Estimated by a model fitted to DFT

1. hexagonal TaB₂(0001)/hexagonal ZrB₂(101̄1) interface: ML-r²SCAN+rVV10 interfacial work of separation 4.64 J/m²
2. cubic ScF₃(100)/PbFCl-type NdOCl(001) interface: ML-r²SCAN+rVV10 interfacial work of separation 0.78 J/m²
3. Zr-terminated ZrB₂(0001) (aluminium diboride type)–Y(0001) interface: ML-r²SCAN+rVV10 (remark: this method has passed no lab check, and failed one on pairs that react) interfacial work of separation 2.95 J/m²
4. P63/mmc Os(10-10) on F-43m ZnSe(100): ML-r²SCAN+rVV10 (remark: this method failed a lab check: work of separation) interfacial work of separation 2.11 J/m²
5. orthorhombic TaNi₃(010)/cubic YZn(111) interface: ML-r²SCAN+rVV10 interfacial work of separation 4.06 J/m²
6. cubic Laves phase ScNi₂(111)/cubic Li₂Se(111) interface: ML-r²SCAN+rVV10 (remark: this method failed a lab check: work of separation) interfacial work of separation 1.11 J/m²
7. Hf(0001) on ZrO2-ended BaZrO3(001) (cubic perovskite structure): ML-r²SCAN+rVV10 (remark: this method failed a lab check: a work of adhesion's change between two substrates) interfacial work of separation 1.78 J/m²
8. cubic KCl(100)/rock-salt LiF(100) interface: ML-r²SCAN+rVV10 interfacial work of separation 0.26 J/m²
9. Pnma TiSi(001) on P213 OsSi(110): ML-r²SCAN+rVV10 (remark: this method failed a lab check: work of separation) interfacial work of separation 3.79 J/m²
10. Cmmm Nb5B6(010) on P3121 IrGe4(10-11): ML-r²SCAN+rVV10 interfacial work of separation 3.63 J/m²
11. L10 NbIr(101)/orthorhombic PtSi(100) interface: ML-r²SCAN+rVV10 interfacial work of separation 3.84 J/m²
12. P-3m1 Ta2C(0001) on I4/mcm Co2B(110): ML-r²SCAN+rVV10 interfacial work of separation 5.45 J/m²